Ba$_7$YAl$_7$ZnCu$_2$ (R$\bar{3}$m) was studied in ML-r2SCAN, where its interband ε2 (1 eV) equals 28.0. Sc2InBi2 (P63/mmc) was studied in ML-r2SCAN+rVV10, where its interband ε2 (1 eV) equals 28.9. Within ML-r2SCAN, MgIn$_2$Sn$_4$Pd$_{12}$W$_3$ (C2/m) is found to have an interband ε2 (1 eV) of 40.8. Within ML-r2SCAN, Ni$_3$Al$_9$Si (P6$_3$/mmc) is found to have an interband ε2 (1 eV) of 76. Mg$_4$Zr$_4$Sc$_4$Pd$_3$Rh (Pmmm) was studied in ML-r2SCAN, where its interband ε2 (1 eV) equals 38.3. Within ML-r2SCAN, TiV$_2$Sb (Ama2) is found to have an interband ε2 (1 eV) of 37.4. Within ML-r2SCAN, MgZrAu (P4/mmm) is found to have an interband ε2 (1 eV) of 32.7. Within ML-r2SCAN, Ga$_2$Si$_8$Ag$_5$W$_8$ (Immm) is found to have an interband ε2 (1 eV) of 23.6. Ga$_2$O (P2$_1$/m) was studied in ML-r2SCAN, where its interband ε2 (1 eV) equals 8.5. Ce$_6$Nb$_3$Po$_5$SbS$_2$ (Pmmm) was studied in ML-r2SCAN+rVV10, where its interband ε2 (1 eV) equals 14.7. Within ML-r2SCAN, ScCu$_4$Zn$_3$ (R$\bar{3}$m) is found to have an interband ε2 (1 eV) of 34.3. Ti$_4$NbAl$_3$ (P4/mmm) was studied in ML-r2SCAN, where its interband ε2 (1 eV) equals 42.6.